Machine-learning estimates, not calculations

At the ML-predicted r2SCAN+rVV10 level, Ni(001) on MoB2(10−14) (rhombohedral MoB2 structure) (remark: this method has passed no lab check, and failed one on pairs that react) shows a work of separation (WoS) of 4.34 J/m^2. At the ML-predicted r2SCAN+rVV10 level, a Rh(111) (Fm-3m)/Nb2Se(100) (C2/m) stack shows a work of interfacial separation of 3.36 J/m^2. At the ML-predicted r2SCAN+rVV10 level, Fd-3m YIr2(110) on Fd-3m LiGa(110) shows a work of interfacial separation of 3.09 J/m^2. According to ML-predicted r2SCAN+rVV10, a Ni2In3(01-11) (P-3m1)/Li(110) (Im-3m) stack has a work of interfacial separation of 1.87 J/m^2.